A fitted model's guesses for known or invented materials (not simulated directly).

Calculations on a neutral missing cesium atom (V_{Cs}) in monoclinic As2Cs2S3Se3 in P2 with ML-r2SCAN+rVV10 yield a change of the net moment by a vacancy of 0.817 μB.

With ML-DFT-r2SCAN, we obtain for the (001) surface of K2SiH5F in I4mm (from the bulk band edges) an electron affinity of 0.52 eV.